Rough figures, taken from calculations and perturbed at random

## HfO2 (Pca21), nearest-neighbour pair of Ta at a site normally held by Hf and Y at a site normally held by Hf
approximate HSE06 results
remark: some electrons of Ta_Hf–Y_Hf(-4) may be the host's own; some electrons of Ta_Hf(-3) may be the host's own
association energy for Ta_Hf(-3) + Y_Hf(-1) → Ta_Hf–Y_Hf(-4): -0.69 eV

## wurtzite GaN, Mg substituting for Ga adjacent to the Mg_Ga substitutional defect
approximate HSE06 results
energy lowering upon pairing, Mg_Ga(-1) + Mg_Ga(0) → Mg_Ga–Mg_Ga(-1): 0.16 eV

## monoclinic ZrO2, La on Zr's site next to a vacancy of O
approximate HSE06 results
fixed-charge binding energy (q = -1): 0.08 eV

## 4H-SiC (P63mc), P_Si-V_Si complex
approximate HSE06 results
remark: P_Si–v_Si(+1) can rearrange into a lower defect; P_Si–v_Si can rearrange into a lower defect; v_Si can rearrange into a lower defect
fixed-charge binding energy for P_Si(+1) + v_Si(0) → P_Si–v_Si(+1): -0.05 eV

## beta-Ga2O3, Li_Ga substitutional defect and substitutional Cl on the O site on neighbouring sites
approximate HSE06 results
binding energy of the +1 complex: 1.66 eV

## α-Al2O3 (R-3c), Ca_Al-V_O pair
approximate HSE06 results
E_B (neutral): 4.76 eV